Values estimated by a neural network (not first-principles results).

- amorphous Hf85La8Ga5Lu2 oxide: ML-r2SCAN+rVV10 (remark: a learned potential made the glass) E-modulus 140 GPa
- amorphous Fe72B20Co4Ti4: ML-r2SCAN (remark: a learned potential made the glass; the modulus is about 15% above a fully relaxed glass's) E-modulus 173 GPa
- amorphous Co46B43Ni11: ML-r2SCAN (remark: a learned potential made the glass; the modulus is about 15% above a fully relaxed glass's) E-modulus 214 GPa
- amorphous W<sub>0.34</sub>Ti<sub>0.33</sub>Bi<sub>0.33</sub>O<sub>2.175</sub>: ML-r2SCAN+rVV10 (remark: a learned potential made the glass) E-modulus 56 GPa
- amorphous Pb<sub>35</sub>S<sub>3</sub>Se<sub>62</sub>: ML-r2SCAN+rVV10 (remark: a learned potential made the glass) E-modulus 21.3 GPa
- amorphous Ge<sub>27</sub>In<sub>19</sub>Se<sub>54</sub>: ML-r2SCAN+rVV10 (remark: a learned potential made the glass) E-modulus 31.4 GPa
- amorphous P<sub>0.52</sub>Ta<sub>0.48</sub>O<sub>x</sub>N<sub>y</sub> (N/(N+O) = 0.51): ML-r2SCAN+rVV10 (remark: a learned potential made the glass) E-modulus 117 GPa
- amorphous W66B24Hf10: ML-r2SCAN (remark: a learned potential made the glass; the modulus is about 15% above a fully relaxed glass's) E-modulus 247 GPa
- amorphous In26Na4Se70: ML-r2SCAN+rVV10 (remark: a learned potential made the glass) E-modulus 25.7 GPa
- amorphous Zr<sub>0.64</sub>Hf<sub>0.16</sub>Al<sub>0.12</sub>Si<sub>0.08</sub>O<sub>x</sub>N<sub>y</sub> (N/(N+O) = 0.5): ML-r2SCAN+rVV10 (remark: a learned potential made the glass) E-modulus 153 GPa
- amorphous Al<sub>0.63</sub>Ta<sub>0.29</sub>Te<sub>0.08</sub>O<sub>1.83</sub>: ML-r2SCAN+rVV10 (remark: a learned potential made the glass) E-modulus 119 GPa
- amorphous As<sub>25</sub>Ga<sub>11</sub>Se<sub>64</sub>: ML-r2SCAN+rVV10 (remark: a learned potential made the glass) E-modulus 18.0 GPa
- amorphous Si10In6P7S77: ML-r2SCAN+rVV10 (remark: a learned potential made the glass) E-modulus 13.4 GPa
- amorphous Sb29Bi23Te48: ML-r2SCAN+rVV10 (remark: a learned potential made the glass) E-modulus 23.2 GPa
- amorphous Zn<sub>0.39</sub>Ga<sub>0.29</sub>W<sub>0.17</sub>Sn<sub>0.15</sub>O<sub>1.635</sub>: ML-r2SCAN+rVV10 (remark: a learned potential made the glass) E-modulus 86 GPa
- amorphous Si<sub>0.55</sub>Nb<sub>0.23</sub>La<sub>0.14</sub>Al<sub>0.08</sub>O<sub>2.005</sub>: ML-r2SCAN+rVV10 (remark: a learned potential made the glass) E-modulus 66 GPa
- amorphous Hf<sub>5</sub>Se<sub>36</sub>Te<sub>59</sub>: ML-r2SCAN+rVV10 (remark: a learned potential made the glass) E-modulus 18.7 GPa
- amorphous Si<sub>0.75</sub>Ca<sub>0.25</sub>O<sub>x</sub>N<sub>y</sub> (N/(N+O) = 0.3): ML-r2SCAN+rVV10 (remark: a learned potential made the glass) E-modulus 101 GPa
- amorphous Se<sub>51</sub>Si<sub>20</sub>Te<sub>29</sub>: ML-r2SCAN+rVV10 (remark: a learned potential made the glass) E-modulus 13.6 GPa
- amorphous Sb<sub>5</sub>Se<sub>31</sub>Te<sub>64</sub>: ML-r2SCAN+rVV10 (remark: a learned potential made the glass) E-modulus 18.1 GPa
- amorphous Al95Mg5 oxynitride with 50% N: ML-r2SCAN+rVV10 (remark: a learned potential made the glass) E-modulus 197 GPa
- amorphous Te<sub>0.61</sub>Mg<sub>0.39</sub>O<sub>1.61</sub>: ML-r2SCAN+rVV10 (remark: a learned potential made the glass) E-modulus 57 GPa
- amorphous As<sub>35</sub>In<sub>13</sub>Mg<sub>52</sub>: ML-r2SCAN+rVV10 (remark: a learned potential made the glass) E-modulus 52.3 GPa
- amorphous Ge<sub>8</sub>Sb<sub>61</sub>Te<sub>31</sub>: ML-r2SCAN+rVV10 (remark: a learned potential made the glass) E-modulus 27.4 GPa
- amorphous Zr nitride: ML-r2SCAN+rVV10 (remark: a learned potential made the glass) E-modulus 164 GPa
- amorphous Si52Y28Al20 oxide: ML-r2SCAN+rVV10 (remark: a learned potential made the glass) E-modulus 90 GPa
- amorphous Al<sub>16</sub>Ir<sub>13</sub>N<sub>40</sub>W<sub>31</sub>: ML-r2SCAN (remark: a learned potential made the glass; the modulus is about 15% above a fully relaxed glass's) E-modulus 192 GPa
- amorphous Zr<sub>0.89</sub>Ta<sub>0.06</sub>Ge<sub>0.03</sub>Si<sub>0.02</sub>O<sub>2.03</sub>: ML-r2SCAN+rVV10 (remark: a learned potential made the glass) E-modulus 135 GPa
- amorphous As<sub>15</sub>Ge<sub>6</sub>Si<sub>11</sub>Te<sub>68</sub>: ML-r2SCAN+rVV10 (remark: a learned potential made the glass) E-modulus 18.6 GPa
- amorphous Ba<sub>0.4</sub>La<sub>0.4</sub>Si<sub>0.2</sub>O<sub>1.4</sub>: ML-r2SCAN+rVV10 (remark: a learned potential made the glass) E-modulus 55 GPa
- amorphous Ga<sub>6</sub>In<sub>6</sub>Nb<sub>60</sub>Se<sub>28</sub>: ML-r2SCAN+rVV10 (remark: a learned potential made the glass) E-modulus 102 GPa
- amorphous Al45Zn36Sn19 oxide: ML-r2SCAN+rVV10 (remark: a learned potential made the glass) E-modulus 126 GPa